compound	method	remark	result
non-crystalline As29Sb12Se53Te6	ML-hybrid DFT (HSE06)	a learned potential made the glass	estimated band gap excluding tail states 1.95 eV
non-crystalline Al0.54Y0.24Si0.22O1.61	ML-DFT (r2SCAN)	a learned potential made the glass	estimated E_g including tail states 4.43 eV
amorphous Al39Ti30Se31 oxynitride with 15% N	ML-hybrid DFT (HSE06)	a learned potential made the glass	estimated E_g including tail states 3.37 eV
amorphous Ga39Sb13Se25Te23	ML-r2SCAN+D3	a learned potential made the glass	estimated band gap excluding tail states 1.50 eV
amorphous Sb17As15Se42S26	ML-hybrid DFT (HSE06)	a learned potential made the glass	estimated band gap excluding tail states 1.96 eV
non-crystalline Si0.87Ta0.13O2.065	ML-DFT (r2SCAN)	a learned potential made the glass	estimated E_g including tail states 4.53 eV
non-crystalline S34Sb14Si52	ML-r2SCAN+D3	a learned potential made the glass	estimated band gap excluding tail states 1.61 eV
amorphous Sr40Si39Mg21 oxide	ML-DFT (r2SCAN)	a learned potential made the glass	estimated E_g including tail states 4.16 eV
non-crystalline As33Ge11Si6Te50	ML-hybrid DFT (HSE06)	a learned potential made the glass	estimated band gap excluding tail states 1.44 eV
non-crystalline Ge9Te91	ML-hybrid DFT (HSE06)	a learned potential made the glass	estimated band gap excluding tail states 1.16 eV
non-crystalline Ga9Se32Si5Te54	ML-hybrid DFT (HSE06)	a learned potential made the glass	estimated band gap excluding tail states 1.42 eV
non-crystalline La0.51Si0.25Al0.24O1.625	ML-DFT (r2SCAN)	a learned potential made the glass	estimated E_g including tail states 4.34 eV
amorphous As79Al17Ti4 oxynitride with 17% N	ML-DFT (r2SCAN)	a learned potential made the glass	estimated E_g including tail states 2.59 eV
amorphous Sr66Si24Ti10 oxide	ML-DFT (r2SCAN)	a learned potential made the glass	estimated E_g including tail states 3.58 eV
non-crystalline SiSrTiOxNy (Si:Sr:Ti = 53:38:9, O:N = 67:33)	ML-DFT (r2SCAN)	a learned potential made the glass	estimated E_g including tail states 2.49 eV
non-crystalline Al0.59Ta0.31Si0.1O1.86	ML-hybrid DFT (HSE06)	a learned potential made the glass	estimated E_g including tail states 5.00 eV
amorphous Si96Mg4 oxide	ML-hybrid DFT (HSE06)	a learned potential made the glass	estimated E_g including tail states 6.13 eV
non-crystalline S91Sb9	ML-r2SCAN+D3	a learned potential made the glass	estimated band gap excluding tail states 2.06 eV
non-crystalline S25Se47Si28	ML-hybrid DFT (HSE06)	a learned potential made the glass	estimated band gap excluding tail states 3.13 eV
non-crystalline SiScLaAlOxNy (Si:Sc:La:Al = 53:19:15:13, O:N = 69:31)	ML-hybrid DFT (HSE06)	a learned potential made the glass	estimated E_g including tail states 4.33 eV
amorphous Sb25As22Se53	ML-hybrid DFT (HSE06)	a learned potential made the glass	estimated band gap excluding tail states 1.89 eV
amorphous As17Ga16Se41S26	ML-r2SCAN+D3	a learned potential made the glass	estimated band gap excluding tail states 1.57 eV
non-crystalline La0.45Si0.24Al0.2Mg0.11O1.565	ML-DFT (r2SCAN)	a learned potential made the glass	estimated E_g including tail states 4.31 eV
amorphous Si78Sc22 oxide	ML-DFT (r2SCAN)	a learned potential made the glass	estimated E_g including tail states 4.43 eV
amorphous Si51La26Y23 oxide	ML-DFT (r2SCAN)	a learned potential made the glass	estimated E_g including tail states 4.58 eV
non-crystalline Al0.81Si0.1Sr0.09O1.505	ML-hybrid DFT (HSE06)	a learned potential made the glass	estimated E_g including tail states 5.22 eV
non-crystalline Ge41S51Si8	ML-hybrid DFT (HSE06)	a learned potential made the glass	estimated band gap excluding tail states 2.20 eV
non-crystalline SiAlOxNy (Si:Al = 60:40, O:N = 61:39)	ML-DFT (r2SCAN)	a learned potential made the glass	estimated E_g including tail states 3.53 eV
amorphous La57Ta30Si13 oxide	ML-DFT (r2SCAN)	a learned potential made the glass	estimated E_g including tail states 4.15 eV
non-crystalline Al0.81Si0.19O1.595	ML-DFT (r2SCAN)	a learned potential made the glass	estimated E_g including tail states 4.27 eV
non-crystalline Ta0.42Si0.42Ti0.09Al0.07O2.175	ML-hybrid DFT (HSE06)	a learned potential made the glass	estimated E_g including tail states 4.71 eV
non-crystalline Al0.43Si0.29Mg0.28O1.505	ML-hybrid DFT (HSE06)	a learned potential made the glass	estimated E_g including tail states 5.26 eV